Q: What does ML-r²SCAN+U give for AlO6TlW (P312, trigonal)?
A: The me* is 0.56 m0.

Q: What does ML-r²SCAN give for CdGeO3Zn (P21/c, monoclinic)?
A: The me* is 0.74 m0.

Q: What does ML-r²SCAN+rVV10 give for S3ScTl3 (P21/m, monoclinic)?
A: The me* is 0.44 m0.

Task: estimate the ML-r²SCAN+rVV10 result for LiPo2Sc (I-42d, tetragonal).
Answer: me* 1.49 m0

Q: What does ML-r²SCAN+U+rVV10 give for MnI2Cl8 (P42/n)?
A: The me* is 4.0 m0.

Task: estimate the ML-r²SCAN+rVV10, without spin-orbit coupling, over all directions result for SrSc2O4 (Pnma).
Answer: me* 0.91 m0

Task: estimate the ML-r²SCAN+rVV10 result for C19H31FN2O (P1, triclinic).
Answer: me* 6.5 m0

Q: What does ML-r²SCAN+rVV10 give for H14N4OSSi19 (P-1, triclinic)?
A: The me* is 1.64 m0.

Q: What does ML-r²SCAN give for Ba2N6Sb2Zr (R-3m, rhombohedral)?
A: The me* is 0.33 m0.

Q: What does ML-r²SCAN give for Zn8Sn15GeO40 (Cm)?
A: The me* is 0.262 m0.

Q: What does ML-r²SCAN give for CaCoH6K (F-43m, cubic)?
A: The me* is 0.83 m0.

Task: estimate the ML-r²SCAN result for Sr2CuF6 (I4/mmm).
Answer: me* 2.75 m0

Task: estimate the ML-r²SCAN+U result for F10Na2Ni2Zn (Imm2, orthorhombic).
Answer: me* 3.7 m0

Task: estimate the ML-r²SCAN+U+rVV10 result for Ca2CrF6 (C2/c, monoclinic).
Answer: me* 16.4 m0

Task: estimate the ML-r²SCAN result for B16Ni7O32Pb (C2, monoclinic).
Answer: me* 26.9 m0

Task: estimate the ML-r²SCAN result for Co2H16Mg5Ni (Pmm2, orthorhombic).
Answer: me* 1.06 m0

Q: What does ML-r²SCAN+U give for Ni4O5Zn (I4/m, tetragonal)?
A: The me* is 0.33 m0.

Q: What does ML-r²SCAN give for GdKO8Se2 (P-3, trigonal)?
A: The me* is 1.14 m0.

Task: estimate the ML-r²SCAN result for Ag3CsO2 (Ibam, orthorhombic).
Answer: me* 1.02 m0

Q: What does ML-r²SCAN+U give for CdCoF6 (P21, monoclinic)?
A: The me* is 30 m0.

Task: estimate the ML-r²SCAN result for Sr8P5Cl (I-4).
Answer: me* 0.55 m0

Task: estimate the ML-r²SCAN+rVV10 result for GdRbSe4 (P4/nbm, tetragonal).
Answer: me* 0.58 m0

Task: estimate the ML-r²SCAN result for Ca2CuF8 (P-1, triclinic).
Answer: me* 11.3 m0

Q: What does ML-r²SCAN+U+rVV10 give for Cl12GeMn2Rb3Sn (P1, triclinic)?
A: The me* is 2.23 m0.